Surrogate-model predictions

We ran ML-predicted HSE06 on Pd interstitial migration in HfO<sub>2</sub> (space group P2<sub>1</sub>/c) (monoclinic, q=+1) and found that its migration barrier is 2.89 eV.

When a Te–Li defect pair (Te<sub>Si</sub>–Li<sub>i</sub>) in 4H-SiC is calculated with ML-estimated HSE06 (remark: shallow levels aren't counted), the (+3/+1) defect level above the top of the valence band is 1.51 eV.

We ran ML-estimated HSE06 on a Te–Na defect pair (Te<sub>Si</sub>–Na<sub>i</sub>) in c-Si and found that its complex binding energy (positive if bound) for Fermi level at the valence band maximum is -0.74 eV.